formula & symmetry & theory & vib. free energy (298 K) [meV/atom] \\
\hline
TiTaSnC (titanium tantalum tin carbide) & P-31m & ML-r2SCAN meta-GGA & 12 \\
Bi3GdO6 & Ia-3 & ML-r2SCAN meta-GGA & 2 \\
Ba19Ca2In10N10 (barium calcium indium nitride) & Cmcm & ML-r2SCAN meta-GGA & -51 \\
BaGe2B2O8 & Pnma & ML-r2SCAN meta-GGA & 70 \\
CuY5O8 (copper yttrium oxide) & F-43m & ML-r2SCAN meta-GGA & 22 \\
NbAg3Te2S2 & Cmm2 & ML-r²SCAN+rVV10 & -41 \\
Y4MgCdGe4 (yttrium magnesium cadmium germanide) & P3m1 & ML-r2SCAN meta-GGA & -30 \\
Ba4N2HBr & R-3m & ML-r2SCAN meta-GGA & -34 \\
zincblende BSb & - & ML-r2SCAN meta-GGA & 39 \\
Ca6TeSe5 & C2/m & ML-r²SCAN+rVV10 & -29 \\
SrYCuTe3 (strontium yttrium copper telluride) & P2_1/m & ML-r²SCAN+rVV10 & -57 \\
NaBiS2 & Cmme & ML-r²SCAN+rVV10 & -35 \\
Zr2MnTe2Se9 & P-1 & ML-r²SCAN+rVV10 & -41 \\
SrVS3 & Cc & ML-r2SCAN meta-GGA & -12 \\
SbIr & Cmcm & ML-r2SCAN meta-GGA & -43 \\
Ni3SO6 & P-1 & ML-r²SCAN+U & 59 \\